A fitted model's guesses for materials that may not exist.

With ML-r2SCAN+U and HSE06, we obtain for ZrTi5O12 (Cm, #8) a static dielectric constant of 53.
With ML-r2SCAN and r2SCAN+rVV10, we obtain for PbGa2Te2Se2 (Cccm, #66) a static dielectric constant of 37.
Calculations on Cs4K2Hf3Ge3O15 (I-42d, #122) with ML-r2SCAN and r2SCAN+rVV10 yield a static dielectric constant of 11.
With ML-r2SCAN+U and HSE06, we obtain for CsNi2GeO3(AsO4) (R-3, #148) a static dielectric constant of 7.